Estimates, from a fitted model

# ML-estimated highest optical phonon frequency [cm⁻¹]
PrAl8Si0.54Au4.46 373
YGa$_{0.9}$Al$_{2.1}$B$_{4}$O$_{12}$ 1350
HgSb$_{2}$C$_{2}$ 998
BeCu2SnTe4 463
Ba$_{3}$Si$_{19}$ 452
LiTe$_{2}$ (I$\bar{4}$2d) 246
Cs$_{2}$TeH$_{9}$ 2004
Zn$_{0.1}$Be$_{0.9}$Al$_{1.9917}$Fe$_{0.0016}$Cr$_{0.0067}$O$_{4}$ 922
CsFe(SeO$_{4}$)$_{2}$ 959
Cr0.25Sb1.75Te3 178
La(OCs)3 445
rubidium hexafluorostannate(IV) (Rb$_{2}$SnF$_{6}$) 563
Tb$_{2}$MnMgO$_{6}$ 673
Pb$_{0.4}$Sn$_{0.4}$In$_{0.2}$S$_{0.15}$Te$_{0.85}$ 133
Fe$_{2}$TaTe$_{5}$ 238
SrHf(GeO3)3 (P-6c2) 923
NiMg3(CO3)4 1539
Na$_{3}$SrF$_{5}$ 344
F2 1108
SmPdS$_{3}$ 362
LiCdF3 498
Sm$_{2}$MnO$_{4}$ 599
YBi$_{3}$B$_{4}$O$_{12}$ 1275
Rb2NaSc0.99Ce0.01F6 508